Approximate values from a learned model for materials that may not exist (not first-principles results)

[ML-r2SCAN+rVV10] monolayer MoTe2 on Pd(111): ideal work of separation (unrelaxed) = 1.59 J m-2
[ML-r2SCAN+rVV10] ML BiOCl contacted by Al(110): ideal work of separation (unrelaxed) = 0.34 J m-2
[ML-r2SCAN+rVV10] ML ZrSe2 contacted by Au(111): ideal work of separation (unrelaxed) = 0.65 J m-2
[ML-r2SCAN+rVV10] ML BiOBr contacted by ZrTe2: ideal work of separation (unrelaxed) = 0.21 J m-2
[ML-r2SCAN+rVV10] ML MoSSe (S side down) contacted by Ca2N: ideal work of separation (unrelaxed) = 1.81 J m-2
[ML-r2SCAN+rVV10] ML BiOCl contacted by PdBi2: ideal work of separation (unrelaxed) = 0.27 J m-2
[ML-r2SCAN+rVV10] monolayer SnSe2 on Al(111): ideal work of separation (unrelaxed) = 4.88 J m-2
[ML-r2SCAN+rVV10] ML PdS2 contacted by ZrSiTe: ideal work of separation (unrelaxed) = 0.27 J m-2
[ML-r2SCAN+rVV10] monolayer α-In2Se3 (tetrahedral In down) on Bi(01-12): ideal work of separation (unrelaxed) = 0.28 J m-2
[ML-r2SCAN+rVV10] monolayer MoS2 on Cd(0001): ideal work of separation (unrelaxed) = 0.49 J m-2
[ML-r2SCAN+rVV10] ML ZrS2 contacted by IrO2(110): ideal work of separation (unrelaxed) = 0.37 J m-2
[ML-r2SCAN+rVV10] monolayer HfSe2 on Ni(111): ideal work of separation (unrelaxed) = 1.13 J m-2
[ML-r2SCAN+rVV10] ML ZrS2 contacted by ZrTe2: ideal work of separation (unrelaxed) = 0.24 J m-2
[ML-r2SCAN+rVV10] ML MoSe2 contacted by ZrSiTe: ideal work of separation (unrelaxed) = 0.29 J m-2
[ML-r2SCAN+rVV10] ML ZrS2 contacted by HfSiS: ideal work of separation (unrelaxed) = 0.27 J m-2
[ML-r2SCAN+rVV10] ML h-BN contacted by PtTe2: ideal work of separation (unrelaxed) = 0.25 J m-2
[ML-r2SCAN+rVV10] ML MoSSe (S side down) contacted by Sc(10-10): ideal work of separation (unrelaxed) = 4.03 J m-2
[ML-r2SCAN+rVV10] ML HfSe2 contacted by TaS2: ideal work of separation (unrelaxed) = 0.26 J m-2
[ML-r2SCAN+rVV10] ML Bi2Se3 contacted by Ru(11-20): ideal work of separation (unrelaxed) = 5.01 J m-2
[ML-r2SCAN+rVV10] ML PtSe2 contacted by Ti(11-20): ideal work of separation (unrelaxed) = 5.71 J m-2
[ML-r2SCAN+rVV10] ML HfSe2 contacted by TiN(100): ideal work of separation (unrelaxed) = 0.90 J m-2
[ML-r2SCAN+rVV10] monolayer WSe2 on HfSiS: ideal work of separation (unrelaxed) = 0.30 J m-2
[ML-r2SCAN+rVV10] ML SnS contacted by Pd(110): ideal work of separation (unrelaxed) = 3.01 J m-2
[ML-r2SCAN+rVV10] monolayer MoSi2N4 on Cr(110): ideal work of separation (unrelaxed) = 0.98 J m-2